ML estimates for real and hypothetical materials.

When PaFe(SeO4)2 [R-3] is calculated with ML-r²SCAN+U, the hole effective mass is 4.6 m₀. We ran ML-r²SCAN+rVV10 on CsAgPuCl5 [C2/c] and found that its hole effective mass is 20.9 m₀. We ran ML-r²SCAN+rVV10 on Ga2CuSbPSe8 [Pbcn] and found that its hole effective mass is 2.84 m₀. When K2CdMnCl6 [C2/m] is calculated with ML-r²SCAN+U+rVV10, the hole effective mass is 2.32 m₀. We ran ML-r²SCAN on Dy(MoO3)Cl [Pnma] and found that its hole effective mass is 5.5 m₀. We ran ML-r²SCAN on NaPbF3 [Pnma] and found that its hole effective mass is 3.8 m₀. When In7GaS8 [R-3m] is calculated with ML-r²SCAN+rVV10, the hole effective mass is 0.63 m₀. We ran ML-r²SCAN+U+rVV10 on SrCo2Mn4O12 [P21/c] and found that its hole effective mass is 7.6 m₀. We ran ML-r²SCAN+rVV10 on Sb44H26 [P-1] and found that its hole effective mass is 0.68 m₀. When Pd5(TeO3)6Cl2 [P1] is calculated with ML-r²SCAN+U+rVV10, the hole effective mass is 9.5 m₀. We ran ML-r²SCAN+rVV10 on CH6N2OSe [P21/c] and found that its hole effective mass is 3.7 m₀. We ran ML-r²SCAN+rVV10 on Ba4C4BrN8F [R-3m] and found that its hole effective mass is 2.63 m₀. We ran ML-r²SCAN+rVV10 on KScSe4 [P4/nbm] and found that its hole effective mass is 0.45 m₀. When Si12H10Cl3P [C2/c] is calculated with ML-r²SCAN+rVV10, the hole effective mass is 2.14 m₀. We ran ML-r²SCAN+rVV10 on ZrSnSe3 [P3] and found that its hole effective mass is 0.54 m₀. When K2YF5 [Pnma] is calculated with ML-r²SCAN, the hole effective mass is 17.7 m₀. We ran ML-r²SCAN on CaMgGeS2O10 [P21/m] and found that its hole effective mass is 4.4 m₀. When Mg2BeZnTe4 [I-42m] is calculated with ML-r²SCAN, the hole effective mass is 0.68 m₀. When Cs2Ga2O(BO3)2 [P21/c] is calculated with ML-r²SCAN, the hole effective mass is 22.5 m₀. When Cs2PuO3 [Cmc21] is calculated with ML-r²SCAN, the hole effective mass is 8.0 m₀. When Ni2Ga2O5 [P21/m] is calculated with ML-r²SCAN+U, the hole effective mass is 4.2 m₀. We ran ML-r²SCAN+rVV10 on C9H11CdReN6O [P-1] and found that its hole effective mass is 12.7 m₀. When RbK6IrO6 [R-3m] is calculated with ML-r²SCAN, the hole effective mass is 22.2 m₀. When Te11H14SBr2O6 [P-1] is calculated with ML-r²SCAN+rVV10, the hole effective mass is 1.46 m₀. When Nd12Ni3Po7Te14 [P-1] is calculated with ML-r²SCAN, the hole effective mass is 1.35 m₀. We ran ML-r²SCAN+rVV10 on MgTe2S [P-421m] and found that its hole effective mass is 0.71 m₀. We ran ML-r²SCAN on K3AsO3S [P21/m] and found that its hole effective mass is 13.9 m₀. We ran ML-r²SCAN+rVV10 on RbKSiSeS2 [C2/m] and found that its hole effective mass is 2.14 m₀. When ScAu3F12 [R-3c] is calculated with ML-r²SCAN, the hole effective mass is 10.3 m₀. When C12H12N2Te2 [P-1] is calculated with ML-r²SCAN+rVV10, the hole effective mass is 2.43 m₀. We ran ML-r²SCAN on Mg4NiO5 [C2/c] and found that its hole effective mass is 3.7 m₀. When Na3LiHf2N6 [C2/m] is calculated with ML-r²SCAN, the hole effective mass is 1.18 m₀.